ML-r2SCAN+rVV10 gives Pt3SeS8 (R-3) a speed of sound (transverse waves) of 2.18 km s⁻¹.
ML-DFT-r2SCAN gives ZrPt3 (Pm-3m) a speed of sound (transverse waves) of 2.50 km s⁻¹.
ML-r2SCAN+rVV10 gives CuGaZrTe<sub>2</sub>Se (#63) a speed of sound (transverse waves) of 2.16 km s⁻¹.
ML-DFT-r2SCAN predicts that SrIr<sub>2</sub>Ge<sub>2</sub> (#139) has a speed of sound (transverse waves) of 2.60 km s⁻¹.
ML-DFT-r2SCAN predicts that Sc<sub>2</sub>LiAl<sub>4</sub>Si<sub>2</sub> (#139) has a speed of sound (transverse waves) of 4.54 km s⁻¹.
ML-DFT-r2SCAN predicts that BaSc2Zn4Si4 (Immm) has a speed of sound (transverse waves) of 3.34 km s⁻¹.
ML-r2SCAN+rVV10 gives SbTe<sub>2</sub> (#12) a speed of sound (transverse waves) of 1.35 km s⁻¹.
ML-DFT-r2SCAN gives TaBeGaRu<sub>4</sub> (#123) a speed of sound (transverse waves) of 3.23 km s⁻¹.
ML-DFT-r2SCAN gives La<sub>5</sub>Zn<sub>2</sub> (#72) a speed of sound (transverse waves) of 1.46 km s⁻¹.
ML-r2SCAN+rVV10 gives C<sub>6</sub>H<sub>16</sub>Cl<sub>2</sub>MnP<sub>2</sub> (#59) a speed of sound (transverse waves) of 2.03 km s⁻¹.
ML-DFT-r2SCAN gives La<sub>2</sub>Ca<sub>2</sub>O<sub>5</sub> (#62) a speed of sound (transverse waves) of 2.91 km s⁻¹.
ML-DFT-r2SCAN predicts that Ca<sub>2</sub>Sn<sub>7</sub>S<sub>16</sub> (#148) has a speed of sound (transverse waves) of 2.36 km s⁻¹.
ML-DFT-r2SCAN gives Pd<sub>3</sub>As<sub>2</sub>Te (#139) a speed of sound (transverse waves) of 1.79 km s⁻¹.
ML-DFT-r2SCAN predicts that Ti<sub>7</sub>Ag<sub>2</sub>Au<sub>5</sub> (#15) has a speed of sound (transverse waves) of 2.19 km s⁻¹.
ML-DFT-r2SCAN gives Ca<sub>3</sub>Zn<sub>3</sub>Si (#115) a speed of sound (transverse waves) of 2.76 km s⁻¹.
ML-DFT-r2SCAN gives Ag<sub>2</sub>LaN<sub>2</sub> (#166) a speed of sound (transverse waves) of 1.63 km s⁻¹.
ML-DFT-r2SCAN predicts that BaLaAu<sub>3</sub> (#63) has a speed of sound (transverse waves) of 1.35 km s⁻¹.
ML-r2SCAN+rVV10 gives La<sub>6</sub>GeS<sub>5</sub> (#219) a speed of sound (transverse waves) of 2.73 km s⁻¹.
ML-DFT-r2SCAN gives Ni2NbGa (P63/mmc) a speed of sound (transverse waves) of 3.18 km s⁻¹.
ML-r2SCAN+rVV10 predicts that AgSc3As2Te2 (P-4m2) has a speed of sound (transverse waves) of 2.11 km s⁻¹.
ML-r2SCAN+rVV10 gives LaCaCd2 (R3m) a speed of sound (transverse waves) of 1.89 km s⁻¹.
ML-DFT-r2SCAN predicts that CuNi7Ag4Ru12 (I-42m) has a speed of sound (transverse waves) of 2.79 km s⁻¹.
ML-DFT-r2SCAN predicts that Y<sub>2</sub>Ni<sub>2</sub>Mg (#65) has a speed of sound (transverse waves) of 2.36 km s⁻¹.
ML-r2SCAN+rVV10 predicts that Al<sub>2</sub>Te<sub>2</sub>S (#5) has a speed of sound (transverse waves) of 2.19 km s⁻¹.